Rough figures, taken from calculations and perturbed at random

crystal & space group & case & functional & remark & binding energy with the Fermi level at mid-gap [eV] \\
\hline
monoclinic HfO2 & P21/c & vacancy on the hafnium site paired with an extra, interstitial hydrogen atom & approximate HSE06 & v_Hf(-4) may not be converged & 2.33 \\